Estimates, from a fitted model

Columns: ML-estimated shear modulus [GPa]; ML-estimated formation enthalpy [eV/atom]; ML-estimated bulk modulus [GPa]; ML-estimated Debye temperature [K]; ML-estimated highest phonon frequency ω_max [cm⁻¹]
La2BeO4: 64, -3.54, 133, 420, 811
TaSbCr2Cl8: 12.3, -1.27, 21.5, 190, 409
MoSn2: 66, -0.05, 117, 310, 237
CoIn2NaBa3F15: 24.8, -3.28, 54, 290, 553
Ca2.99Mg0.01Fe1.96In0.04Ge3O12 (Ia-3d, #230): 75, -2.43, 146, 600, 832
ZnC3IF4: 6.4, -1.19, 11.4, 180, 1585
Sc2Al0.26Bi0.74Si: 49.3, -0.81, 81, 330, 387
Fe2.33Ge0.67O4: 57, -1.72, 170, 500, 744
AlTb2LiGe2: 51, -0.76, 75, 330, 367
SnZn2GeAs4: 36.8, -0.23, 67, 300, 267
GeP2: 31.2, -0.11, 41.5, 350, 427
SbCl4F: 5.1, -1.05, 8.8, 140, 597
ZnGeIr2: 61, -0.30, 228, 260, 238
Dy5Sb3: 38.1, -1.11, 69, 220, 175
ZnCaBaP2: 32.6, -1.09, 51, 310, 299
GaGeSi: 41.2, -0.02, 65, 350, 376
SmTe2H5O8: 19.5, -1.53, 36.7, 280, 2181
Nb5Sm3S12: 52, -1.68, 96, 340, 406
GeCo2S4: 42.6, -0.52, 79, 370, 418
PdMoBi: 38.1, 0.00, 131, 200, 219
MgV2C: 89, -0.39, 146, 590, 668
Na10CdP4: 15.2, -0.48, 28.1, 320, 278
FeGe3PbO: 33.8, -0.39, 72, 240, 415
Cr2MgC: 90, -0.10, 142, 590, 626